Every entry in this file is a machine-learned estimate of what the listed functional would return, not a calculated or measured result. Some random noise has been added.

Entry for the Ru(0001)/C-ended ζ-Fe2N-type W2C(110) stack with C at a dose of 7.5e14 cm^-2 between the layers (remark: this method has passed no lab check, and failed one on pairs that react): ML-r2SCAN+rVV10 relaxed work of separation (impurity left on the energetically preferred surface) = 3.8 J/m².
The value we adopt for the ML-HSE06 binding energy (separated minus paired, all defects neutral) of W occupying one Si site as a nearest neighbour of interstitial Li in 3C-SiC is 1.90 eV.
The predicted relaxed film-substrate work of separation for a film of Mo(110) on TiN(110) (rock salt structure) with 11.2 atoms/nm² of O at the interface (remark: not checked against measurements), using ML-r2SCAN, is 2.4 J/m².
The ML-HSE06 result for the association energy (energy released on pairing, with all species neutral) of a complex of a single Na atom replacing Ge and Zn at a site normally held by Ge at nearest-neighbour separation in SiGe is 0.96 eV.
